ML-r2SCAN on a learned potential's paths gives magnesium vacancy migration in MgF2 (magnesium difluoride) (space group Fm-3m) (ion charge: 2, path: the easiest) a migration barrier of 1.4 eV.